Slide 4: UMo2 at a glance
ML-estimated enthalpy of formation from the elements: 0.03 eV/atom
Slide 4: Ba3ThNi2Sn9 at a glance
ML-estimated volume per atom: 28 Å³
Slide 4: Li2USeO6 at a glance
ML-estimated enthalpy of formation from the elements: -2.17 eV/atom